Machine-learning estimates for materials that may not exist.

compound; method; remark; separation work [J m-2]
bilayer CrTe3; ML-r2SCAN+rVV10; this method failed a lab check; 0.42